ML estimates for materials that may not exist (not first-principles results):

Calculations on a stack with a mixed oxide of silver (50%) and zirconium (50%) between amorphous SiO₂ and amorphous HfO₂ with ML-r2SCAN meta-GGA (remark: a learned potential made the glass; this method failed a lab check; the HfO2 is largely crystalline) yield a threshold shift of -0.677 V. With ML-r²SCAN+rVV10 and HSE06, we obtain for Ba(O2)F3 [P-1] a static permittivity of 8.5. Calculations on the (111) facet of mercury zinc iron telluride Hg₈Zn₃FeTe₁₂ [C2/c] with ML-r²SCAN+rVV10 yield a surface energy of 0.35 J/m2. Calculations on tin incorporated on the bismuth sublattice in BiBaSbO₆ [P-31c] with ML-r²SCAN with HSE06 band edges (remark: further charges may be stable) yield a transition level above valence band (0/-1) of 1.68 eV. Calculations on the Fe (110)/Sr-ended SrZrO₃ (101) interface with ML-r²SCAN+rVV10 (remark: this method failed a lab check) yield a work of separation of 1.33 J/m². Calculations on MgPd3 [Pm-3m] with ML-r2SCAN meta-GGA (remark: without LO-TO splitting) yield a top optical phonon of 242 cm-1. With ML-r²SCAN+rVV10, we obtain for amorphous Zn86Sb14 oxide (remark: a learned potential made the glass) a formation energy of -1.58 eV/atom. Calculations on a tetragonal InGaSb₂ (100) [zincblende (110)]/cubic CaSe (100) heterostructure with ML-r²SCAN+rVV10 with HSE06 band edges yield a valence offset (film less substrate) of 1.33 eV. With ML-r2SCAN meta-GGA, we obtain for the yttrium zirconium tin boride Y₂ZrSnB₄ [P-6m2] a shear modulus of 96 GPa. With ML-r2SCAN meta-GGA, we obtain for BaSrCaWO6 [Pc] (at 300 K) an isotopically pure lattice thermal conductivity of 1.63 W/(m K). Calculations on SiN₂H₄F₂ [C2/m] with ML-r²SCAN+rVV10 yield a mean electron mass of 0.53 m_e. With ML-HSE06+SOC, we obtain for the In₀.₃₁₂₅Al₀.₆₈₇₅P/Cd₀.₀₆₂₅Mg₀.₉₃₇₅S heterojunction on GaAs(001) (remark: this method failed a lab check) an electron barrier from the first layer into the second of 0.32 eV. Calculations on the Ni (111)/Li₂O (110) interface with ML-r²SCAN+rVV10 (remark: this method failed a lab check) yield a work of separation of 1.28 J/m². With ML-r²SCAN+rVV10, we obtain for melt-quenched amorphous Al₀.₄₁Hf₀.₃₄Ca₀.₂₅Ox (remark: a learned potential made the glass) a formation energy of -3.45 eV/atom. With ML-HSE06+SOC, we obtain for the GaAs₀.₁₈₇₅Sb₀.₈₁₂₅/In₀.₆₈₇₅Al₀.₃₁₂₅As heterojunction on GaAs(001) (remark: this method failed a lab check) a hole barrier from the first layer into the second of 0.90 eV. Calculations on a vacancy on the copper sublattice in HgCuAgSiSe₄ [I-4] with ML-HSE06 hybrid DFT (remark: further charges may be stable) yield a transition level above valence band (0/-1) of 0.04 eV. With ML-r2SCAN meta-GGA, we obtain for LaCa2Ga [P4/mmm] a shear modulus of 20.4 GPa. With ML-r2SCAN meta-GGA, we obtain for a neutral vacancy on the phosphorus sublattice in ZnNaRbP₂O₇ [P2₁/c] (P-rich) a defect formation energy of 11.55 eV. With ML-r²SCAN+rVV10, we obtain for Cd2TiTe4 [I-4] an estimated band gap of 0.93 eV. With ML-HSE06 hybrid DFT, we obtain for the (001) facet of CrBiGeO₅ [Pbam] (from the bulk band edges) an ionization energy of 5.59 eV. With ML-r²SCAN+rVV10, we obtain for melt-quenched amorphous Ca₀.₄₉Zr₀.₃₈Ge₀.₁₃Ox (remark: a learned potential made the glass) a formation energy of -3.23 eV/atom. With ML-r²SCAN with HSE06 band edges, we obtain for nitrogen incorporated on the oxygen sublattice in wurtzite nickel oxide (remark: further charges may be stable) a transition level above valence band (+1/0) of 0.53 eV. With ML-r²SCAN+rVV10, we obtain for Ba3YBiSe3 [Pm-3m] an energy of formation of -1.98 eV/atom. With ML-r2SCAN meta-GGA, we obtain for the niobium ruthenium germanide Nb₅Ru₆Ge [Immm] a plasma frequency of 3.00 eV. With ML-r2SCAN meta-GGA, we obtain for Al₅P₃Se₂S [Pmm2] (at 300 K) an isotopically pure lattice thermal conductivity of 20.2 W/(m K). With ML-r2SCAN meta-GGA, we obtain for intermetallic TaNi₄ [I4/m] an energy of formation of -0.22 eV/atom. With ML-r2SCAN meta-GGA, we obtain for amorphous S oxynitride with 15% N (remark: a learned potential made the glass) a static dielectric constant of 6.23. With an ML model of the study of adsorption in HSE06+D4 (starting from r²SCAN+rVV10's structures), we obtain for the (10-1) facet of sodium indium arsenide Na₃InAs₂ [P2₁/c] an adsorption energy of H by HSE06+D4 of 0.42 eV. With ML-r2SCAN meta-GGA, we obtain for KCuHfSe3 [P21/m] a shear modulus of 20.0 GPa. Calculations on the (10-10) facet of scandium tungsten boride Sc₉W₄B [P6₃/mmc] with ML-RPBE yield an adsorption energy of C by RPBE of 0.62 eV. With ML-r²SCAN+rVV10 with HSE06 band edges, we obtain for an α-CdP₂ (100)/cubic CaSe (100) heterostructure a valence offset (film less substrate) of 0.72 eV. Calculations on the In₀.₃₇₅Al₀.₆₂₅As/CdSe heterojunction on InAs(110) with ML-HSE06+SOC (remark: this method failed a lab check) yield a hole barrier from the first layer into the second of 0.71 eV.